# Predictions of a model fitted to DFT for real and hypothetical materials (not simulated directly)

compound; symmetry; theory; hole effective mass [m_e]
ZnBe4Se5; Cmc21; ML-r2SCAN+rVV10; 0.70
PuH2Cl6; C2/c; ML-r2SCAN+rVV10; 7.8
BaSe4O13; No. 15; ML-r2SCAN; 12.2
CsAgBr2; P4/nmm; ML-r2SCAN+rVV10; 1.35
Ca5MgO6; C2/m; ML-r2SCAN; 1.87
Ag3Ni2AsO6; No. 5; ML-r2SCAN; 1.87
Ti2TlCl6; No. 12; ML-r2SCAN+U; 5.1
MnCdCa6O8; No. 123; ML-r2SCAN+U; 1.85